Estimates, from a fitted model

Columns: ML-estimated bandgap [eV]; ML-estimated Debye temperature [K]; ML-estimated bulk modulus B [GPa]
Fe1 Li1 S2 (space group I4̄2d) is 1.31 298 47
Cd3 Cr3 P9 Sc1 is 0.47 355 100
InHg₄As₃.₀₃Br₂.₉₇ is 1.69 134 27
Sr3Sc(TaO4)3 is 4.38 423 140
Fe0.25Ti0.95H0.05S2 is 0.24 394 75
Au1 Br1 Te1 is 1.46 129 24
Zn0.98Cu0.02F2 is 7.07 415 100
Hg1 In4 Se10 Si1 Sr1 is 1.90 182 36